Estimates, from a fitted model

For each compound: ML-estimated band gap [eV]; ML-estimated formation energy [eV/atom]
Cd2.67P2Zn0.33 = 0.79 -0.22
KTi0.1V1.9I3O13 = 2.3 -1.26
Ga2Sr6GeSe11 = 2.3 -1.62
Co3Se4V = 0.47 -0.50
In0.2Ga0.8Sb (space group F-43m) = 0.53 -0.19
KAg2Sb = 0.77 -0.24
In5Cs6Cl21 = 4.9 -1.80
Bi0.46As1.54Se2.74S0.26 = 1.3 -0.17
Sn0.26W0.74S1.55Se0.45 = 1.4 -0.65
P7Re3 = 0.61 -0.47
CaZn1.3Cd0.7Sb2 = 0.33 -0.52
InLiTe2O6 = 4.1 -1.52
HfH2SO6 (space group No. 34) = 6.1 -2.09
SrH0.08Cl1.92 = 7.4 -2.79
NiGaO2 = 1.9 -1.60
TbTlS2 = 2.0 -1.67
WSrCa2O6 = 3.6 -3.03
platinic bromide = 1.3 -0.36
NbTe2O6 = 3.3 -1.76
K0.99Na0.01F (space group No. 225) = 10.5 -2.95
PdH5C2F = 3.8 -0.39
Sr2CO4 = 6.2 -2.79
In2CaBa2P4 = 1.2 -0.95
Fe2Ca3N4 = 0.72 -0.80